A fitted model's guesses (not first-principles results)

When the CuAu (101)/Ti-terminated Ti2AlN (0001) interface is calculated with ML-r2SCAN+rVV10 (remark: this method failed a lab check), the work of separation is 4.30 J/m².

When the RuAl (110)/TaN-terminated ε-TaN-type TaN (0001) interface is calculated with ML-r2SCAN+rVV10 (remark: this method failed a lab check), the work of separation is 2.93 J/m².

When Ag(001) on GeO2(110) (rutile structure) is calculated with ML-r2SCAN+rVV10 (remark: this method failed a lab check), the work of separation is 1.14 J/m².

When the Sn (100)/PtCoO2 (01−12) interface is calculated with ML-r2SCAN+rVV10 (remark: this method failed a lab check), the work of separation is 1.55 J/m².

When the Re (0001)/TaB (111) interface is calculated with ML-r2SCAN+rVV10 (remark: this method failed a lab check), the work of separation is 5.31 J/m².

We ran ML-r2SCAN+rVV10 on the Ta (110)/TiC (110) interface (remark: this method failed a lab check) and found that its work of separation is 5.56 J/m².

We ran ML-r2SCAN+rVV10 on the CuZn (110)/NaCl (001) interface (remark: this method failed a lab check) and found that its work of separation is 0.29 J/m².

We ran ML-r2SCAN+rVV10 on the Fe (110)/YF3 (111) interface (remark: this method failed a lab check) and found that its work of separation is 0.83 J/m².